| Crystal | Space group | Functional | Valence spin splitting coefficient α [eV Å] |
|---|---|---|---|
| ZnBi2SeSF14 | C2/m | ML-r²SCAN with spin–orbit coupling | 0.000 |